1. monolayer MoS2 on In(101): ML-r2SCAN+rVV10 unrelaxed work of adhesion 0.5 J m-2
2. LuZr2N3(0001) slab (space group #164): ML-r²SCAN work function Φ 3.7 eV
3. Zr9Sc10N4 (space group P-31m): ML-r²SCAN enthalpy of formation -0.7 eV per atom
4. cubic Cs2PbCl6(100)/orthorhombic SrBi2Ta2O9(100): ML-r2SCAN+rVV10 with HSE06 band edges valence band offset of Cs2PbCl6 with respect to SrBi2Ta2O9 0.2 eV
5. tetragonal Bi2OS2(001)/rhombohedral SnSb2Te4(0001): ML-r2SCAN+rVV10 with HSE06 band edges valence band offset of Bi2OS2 with respect to SnSb2Te4 -0.7 eV
6. crystalline Hf3CrC4 on amorphous ZrO2: ML-r²SCAN (remark: a learned potential made the glass) unrelaxed W_sep 2.3 J m-2
7. Bi3Tc on amorphous ZrO2 with 4.5 O/nm² between them: ML-r²SCAN (remark: a learned potential made the glass; this method failed a lab check) EWF 4.7 eV
8. amorphous tantalum zirconium aluminum silicon oxide (Zr/(Ta+Zr+Al+Si) = 0.22, Al/(Ta+Zr+Al+Si) = 0.18, Si/(Ta+Zr+Al+Si) = 0.08): ML-r2SCAN+rVV10 (remark: a learned potential made the glass) mass density (ρ) 6.2 g/cm³